Task: estimate the ML-r2SCAN result for monoclinic Ca3Fe2C4O14 [C2/c].
Answer: shear modulus 39.2 GPa

Task: estimate the ML-r2SCAN result for orthorhombic Cs2WO4 [Fddd].
Answer: shear modulus 6.8 GPa